Estimated by a model fitted to DFT

Pm-3m PdCu3(100) on I4/mcm Mo2B(001) was studied in estimated r2SCAN+rVV10, where its work of separation equals 4.5 J/m².
a Pm3̄m YPd₃(111)/I4₁/amd Sn(100) stack was studied in estimated r2SCAN+rVV10, where its work of separation equals 2.3 J/m².
a film of La(111) on Ni₂B(112) (CuAl2 structure) was studied in estimated r2SCAN+rVV10 (remark: this method has passed no lab check, and failed one on pairs that react), where its work of separation equals 3.6 J/m².
a C2/m NbTe₂(101̄)/R3̄m KLaO₂(101̄4) stack was studied in estimated r2SCAN+rVV10 (remark: this method failed a lab check: work of separation), where its work of separation equals 0.4 J/m².